Surrogate-model predictions for possibly hypothetical materials (not calculations).

FeMnMg2Y2O8 (P-1, No. 2) by ML-r²SCAN => volume 11 Å³ per atom